Output of a DFT surrogate for real and hypothetical materials (not calculations):

rhombohedral MgNi2Sn4 (space group R-3m) was studied in ML-r2SCAN, where its plasma frequency equals 5.47 eV.
Gd2Ca4Sn3Bi (space group P3m1) was studied in ML-r2SCAN, where its plasma frequency equals 1.51 eV.
Within ML-r2SCAN, tetragonal Sc3NiAg8 (space group P-4m2) is found to have a plasma frequency of 3.80 eV.
Within ML-r2SCAN, tetragonal MgCuFe4 (space group I4/mcm) is found to have a plasma frequency of 4.94 eV.
VTa3C2 (space group C2/m) was studied in ML-r2SCAN, where its plasma frequency equals 3.29 eV.
Within ML-r²SCAN+rVV10, Sr8Sb3Te4S (space group R-3m) is found to have a plasma frequency of 1.62 eV.
Within ML-r2SCAN, tetragonal NiTa3Te6 (space group I4/mmm) is found to have a plasma frequency of 2.11 eV.
Within ML-r2SCAN, orthorhombic FeNiPt4 (space group Pmn21) is found to have a plasma frequency of 4.75 eV.
Within ML-r²SCAN+rVV10, trigonal KTh3Sc24BiTe29 (space group P-3c1) is found to have a plasma frequency of 2.31 eV.
Within ML-r2SCAN, triclinic Ru2Ge3 (space group P-1) is found to have a plasma frequency of 0.65 eV.
Sc12Ni6P (space group Im-3) was studied in ML-r2SCAN, where its plasma frequency equals 1.58 eV.
monoclinic Zr3Cu2Ga4 (space group C2/m) was studied in ML-r2SCAN, where its plasma frequency equals 3.40 eV.
Within ML-r2SCAN, trigonal TiCoNiZn (space group P-3m1) is found to have a plasma frequency of 3.06 eV.
monoclinic ThInSnAu3 (space group C2) was studied in ML-r2SCAN, where its plasma frequency equals 3.21 eV.
Within ML-r2SCAN, tetragonal ordered Mg1.5Zn0.5In (space group P4/mmm) is found to have a plasma frequency of 8.89 eV.
rhombohedral Zr3Ni8Cu (space group R3m) was studied in ML-r2SCAN, where its plasma frequency equals 2.47 eV.